A fitted model's guesses (not simulated directly)

K1 N3 O2 Sc4 (Cc) by ML-r²SCAN+rVV10 -> formation enthalpy -2.5 eV atom⁻¹
bilayer TaSe2 (group 160) by ML-r²SCAN+rVV10 (remark: this method failed a lab check) -> ideal work of separation 0.36 J/m2